Surrogate-model predictions

ML-predicted r2SCAN+rVV10 run on P42/mnm MoO2(001) on Pnma MgB4(001) (remark: this method failed a lab check: work of separation) finished: work per unit area to separate the interface into two free surfaces = 2.28 J m-2
ML-predicted r2SCAN+rVV10 run on In(110) (I4/mmm) on top of SmRh(111) (Pm-3m) finished: work per unit area to separate the interface into two free surfaces = 2.56 J m-2
ML-predicted r2SCAN+rVV10 run on TiAl(101) on Nb2O5(100) (B-type pentoxide structure) (remark: this method failed a lab check: a work of adhesion's change between two substrates) finished: reversible work per unit area to separate the interface into two free surfaces = 2.07 J m-2
ML-predicted r2SCAN+rVV10 run on Th(111) (Fm-3m) on top of BaMg2Sb2(10-11) (P-3m1) (remark: this method failed a lab check: work of separation) finished: work per unit area to separate the interface into two free surfaces = 1.06 J m-2
ML-predicted r2SCAN+rVV10 run on LiC(011) (Immm) on top of NaYS2(10-14) (R-3m) finished: work per unit area to separate the interface into two free surfaces = 0.58 J m-2
ML-predicted r2SCAN+rVV10 run on ScPt(110) (Pm-3m) on top of PtSb(10-10) (P63/mmc) finished: work per unit area to separate the interface into two free surfaces = 2.16 J m-2
ML-predicted r2SCAN+rVV10 run on MoN(10-11) (P63mc) on top of Pd4Se(100) (P-421c) finished: work per unit area to separate the interface into two free surfaces = 3.12 J m-2
ML-predicted r2SCAN+rVV10 run on Fm-3m Fe3Si(111) on Fm-3m Cs2GeF6(111) (remark: this method failed a lab check: work of separation) finished: work per unit area to separate the interface into two free surfaces = 0.46 J m-2
ML-predicted r2SCAN+rVV10 run on Co2B(110) (I4/mcm) on top of Cu2GeTe3(121) (Imm2) finished: work per unit area to separate the interface into two free surfaces = 2.87 J m-2
ML-predicted r2SCAN+rVV10 run on R32 Ni3S2(01-12) on P63/mmc Ti(10-11) finished: work per unit area to separate the interface into two free surfaces = 4.25 J m-2
ML-predicted r2SCAN+rVV10 run on PdSb2(100) (Pa-3) on top of LaSF(001) (P4/nmm) (remark: this method failed a lab check: work of separation) finished: work per unit area to separate the interface into two free surfaces = 0.47 J m-2
ML-predicted r2SCAN+rVV10 run on Mo2N(100) (I41/amd) on top of WSi2(001) (I4/mmm) finished: work per unit area to separate the interface into two free surfaces = 3.38 J m-2
ML-predicted r2SCAN+rVV10 run on P-3m1 Co2AlSi2(01-11) on Cmcm ScGe(010) finished: work per unit area to separate the interface into two free surfaces = 2.39 J m-2
ML-predicted r2SCAN+rVV10 run on TbTe(100) (Fm-3m) on top of Cs2P3(111) (Fmmm) (remark: this method failed a lab check: work of separation) finished: work per unit area to separate the interface into two free surfaces = 0.42 J m-2
ML-predicted r2SCAN+rVV10 run on ScB2(0001) (P6/mmm) on top of ThIr5(0001) (P6/mmm) finished: work per unit area to separate the interface into two free surfaces = 6.66 J m-2
ML-predicted r2SCAN+rVV10 run on C(110) (Fd-3m) on top of KSmS2(0001) (R-3m) finished: work per unit area to separate the interface into two free surfaces = 0.39 J m-2